compound & symmetry & functional & shear modulus G [GPa] \\
\hline
CaPt & R$\bar{3}$m, No. 166 & ML-r2SCAN+rVV10 & 21.9 \\
copper(II) tantalate & P4$_{2}$/mnm, No. 136 & ML-r2SCAN+rVV10 & 86 \\